Formula; Method; Remark; Electron tunneling barrier [eV]
amorphous Sm₀.₈Nb₀.₂O₁.₇/monolayer MoS₂ stack; ML-r2SCAN with hybrid band edges; "a learned potential made the glass; this method failed a lab check; 4f levels left out"; 2.98